These calculated values have been blurred a little, so none is exact

monoclinic HfO2 (P21/c), Sr on Hf's site next to interstitial H / approximate HSE06 / transition level above valence band (-1/-3) 4.6 eV